Estimated by a model fitted to DFT

zinc-blende AlAs, Nb_Al-Sr_Al pair
functional: surrogate HSE06
remark: shallow levels aren't counted
+1/0 level, VBM-referenced: 0.97 eV

monoclinic Ga2O3, Lu at a site normally held by Ga adjacent to Mo occupying one Ga site
functional: ML-HSE06
remark: shallow levels aren't counted
+2/+1 charge-state transition energy above the VBM: 2.03 eV

diamond, C interstitial directly beside substitutional Ga on the C site
functional: surrogate HSE06
remark: shallow levels aren't counted
-1/-2 charge-state transition energy above the VBM: 4.3 eV

monoclinic HfO2 (P21/c), Be interstitial and P substituting for Hf on neighbouring sites
functional: surrogate HSE06
remark: shallow levels aren't counted
ε(-1/-3) − E_V: 5.11 eV

cubic Y2O3 (Ia-3), complex of a calcium atom occupying an yttrium site and tin in place of one yttrium atom
functional: estimated HSE06
remark: shallow levels aren't counted
+1/0 thermodynamic level (from VBM): 0.56 eV

Hf0.5Zr0.5O2 in hafnia's polar orthorhombic form, with Hf and Zr in alternate (001) planes, V_O-Hf_i complex
functional: ML-estimated HSE06
remark: shallow levels aren't counted
E(+2/+1) − E_VBM: 4.33 eV

wurtzite GaN (P63mc), Si on Ga's site next to a vacancy of Ga
functional: ML-HSE06
remark: shallow levels aren't counted
position of the -1/-2 level above the VBM: 1.88 eV

rhombohedral LaAlO3 (R-3c), nearest-neighbor pair of an Al vacancy and substitutional P on the La sublattice
functional: surrogate HSE06
remark: shallow levels aren't counted
transition level above valence band (-1/-3): 3.64 eV

hexagonal La2O3 (P-3m1), nearest-neighbour configuration of the F interstitial and a single Zn atom replacing La
functional: ML-predicted HSE06
remark: shallow levels aren't counted
location of ε(-2/-4) above the valence band edge: 4.93 eV

4H-SiC (P63mc), complex of a Mn atom occupying a Si site and a V_Si vacancy
functional: estimated HSE06
remark: shallow levels aren't counted
-1/-2 level, VBM-referenced: 2.12 eV

monoclinic ZrO2, interstitial N paired with substitutional Ba on the Zr site at nearest-neighbour distance
functional: estimated HSE06
remark: shallow levels aren't counted
position of the +3/+2 level above the VBM: 0.99 eV

alpha-quartz SiO2 (P3221), one Zn atom in place of a host Si atom and substitutional As on the Si site on neighbouring sites
functional: ML-HSE06
remark: shallow levels aren't counted
-1/-3 level relative to the VBM: 6.29 eV